Surrogate-model predictions

{"formula": "wurtzite AlN", "sg": "P63mc", "case": "P on N's site next to interstitial Co", "xc": "ML-HSE", "remark": "shallow levels aren't counted", "charge-state transition level (+2/+1) referenced to the VBM [eV]": 1.84}
{"formula": "zinc-blende gallium monoarsenide", "case": "hafnium replacing gallium paired with a gallium vacancy", "xc": "estimated HSE", "remark": "shallow levels aren't counted", "charge-state transition level (−1/−2) under the CBM [eV]": 0.9}
{"formula": "α-gallium mononitride", "case": "chlorine replacing nitrogen paired with germanium replacing gallium", "xc": "surrogate HSE", "complex binding energy ((Cl_{N}-Ge_{Ga})^+3 formed from Cl_{N}^+2 + Ge_{Ga}^+1, energy cost of separating the pair) [eV]": -1.36}
{"formula": "4H-carborundum", "sg": "P63mc, no. 186", "case": "boron replacing silicon paired with chlorine replacing silicon", "xc": "ML-estimated HSE", "complex binding energy ((B_{Si}-Cl_{Si})^+2 formed from B_{Si}^-1 + Cl_{Si}^+3, energy cost of separating the pair) [eV]": 1.61}